crystal; space group; case; method; remark; result
amorphous Si₀.₆₉Ca₀.₃₁O₁.₁₉N₀.₃₃; -; -; ML-r2SCAN+rVV10; a learned potential made the glass; energy of formation ΔE_f -2.7 eV atom⁻¹
LiBiCl4; Cmmm; -; ML-HSE06; -; estimated electronic band gap 3.4 eV
amorphous Se₃₉As₃₈Ge₂₃; -; -; ML-r2SCAN+D3; a learned potential made the glass; per-atom formation energy 0.0 eV atom⁻¹
CoVO₄; Cmcm, #63; -; ML-r2SCAN+U and HSE06; -; low-frequency dielectric constant 9
Ba₃Sc₄O₉; R3̄m, #166; -; ML-r2SCAN, quasi-harmonic to first order; -; mean linear thermal expansion coefficient at 300 K from r2SCAN 10 ×10⁻⁶ K⁻¹
monolayer BiOI on NiSi2(110); -; -; ML-r2SCAN+rVV10 with HSE06 band edges; this method failed a lab check; Φ_Bn -0.2 eV
amorphous S₅₁Se₃₅As₁₀Ge₄; -; -; an ML model of a learned potential; -; density 3.0 g/cm³
MoRuOs₆; P6̄m2, #187; -; ML-r2SCAN; -; modulus of rigidity 246 GPa
UBeN₂; R3̄m, #166; neutral N vacancy, nitrogen-rich environment; ML-r2SCAN; -; energy of formation 3.7 eV
Hf₃WC₄; R3̄m, #166; (112̄) surface plane; ML-RPBE; -; *CO adsorption energy ΔE from RPBE -1.0 eV
amorphous Se₆₁Ni₃₅Ge₄; -; -; ML-r2SCAN with HSE06's shift; "a learned potential made the glass; this method failed a lab check"; estimated Tauc bandgap E_g 1.7 eV
MgCdSe2; P-4m2; Ni on Mg's site, in the growth that favours it most; ML-r2SCAN+rVV10 with HSE06 band edges; further charges may be stable; formation energy with the Fermi level at midgap 0.7 eV